Estimates for ideal, clean interfaces

formula; theory; remark; result
Ta5B6(010)/ZrRu(111) junction; surrogate r2SCAN+rVV10; -; work of separation per unit area 5.39 J m-2
Pm-3m Fe4N(111) on C2/m Lu2Si2O7(010); surrogate r2SCAN+rVV10; this method failed a lab check: work of separation; work of separation per unit area 1.45 J m-2
Ca2SnO4(101)/ScAlN2(110) [wurtzite (10-10)] junction; surrogate r2SCAN+rVV10; -; work of separation per unit area 1.51 J m-2
BaMoO4(001)/InGaAs2(001) [zincblende (100)] junction; surrogate r2SCAN+rVV10; -; work of separation per unit area 0.74 J m-2
Sn(110)/TaSb2(001) junction; surrogate r2SCAN+rVV10; -; work of separation per unit area 2.1 J m-2
R-3m Y2C(0001) on F-43m SiC(110); surrogate r2SCAN+rVV10; this method failed a lab check: work of separation; work of separation per unit area 3.36 J m-2
I4/m Ti5Se4(110) on P42/mnm RuO2(101); surrogate r2SCAN+rVV10; -; work of separation per unit area 2.68 J m-2
Mo2N(001) with an Al(001) overlayer; surrogate r2SCAN+rVV10; this method has passed no lab check, and failed one on pairs that react; interface separation energy 2.91 J m-2
P63/mmc VP(10-10) on F-43m YNiSb(100); surrogate r2SCAN+rVV10; this method failed a lab check: work of separation; work of separation per unit area 2.37 J m-2
P63/mcm Hf5Al3N(0001) on R-3m Sr2NI(0001); surrogate r2SCAN+rVV10; this method failed a lab check: work of separation; work of separation per unit area 0.61 J m-2
ZrGe(010)/Ni(111) junction; surrogate r2SCAN+rVV10; -; work of separation per unit area 3.7 J m-2
Zr3Te(101)/Ti3AlN(110) junction; surrogate r2SCAN+rVV10; -; work of separation per unit area 3.02 J m-2
Ni3Sn4(20-1)/WC(10-11) junction; surrogate r2SCAN+rVV10; -; work of separation per unit area 3.37 J m-2
K2MgH4(001)/CuInSe2(101) junction; surrogate r2SCAN+rVV10; -; work of separation per unit area 0.36 J m-2
I41md NbP(103) on P-3m1 Nd2O3(0001); surrogate r2SCAN+rVV10; this method failed a lab check: work of separation; work of separation per unit area 1.27 J m-2
P213 PdGa(110) on P4132 Mo3Al2C(110); surrogate r2SCAN+rVV10; -; work of separation per unit area 3.59 J m-2